In$_9$Tl$_8$Al$_3$Na$_4$S$_{24}$ (space group P-1), N interstitial ($\mathrm{N_{i}}$), under the most favorable growth conditions for the defect by ML-r2SCAN+rVV10 with HSE06 band edges (remark: further charges may be stable) -> E$_{form}$ (E$_F$ at midgap) 3.17 eV